Surrogate-model predictions for known or invented materials.

When PdGa on diamond(110) is calculated with ML-r2SCAN meta-GGA, the specific interfacial energy is 4.5 J m-2.
We ran ML-r2SCAN meta-GGA on a MoSi2/CdS(000-1) Schottky junction and found that its specific interfacial energy is 1.7 J m-2.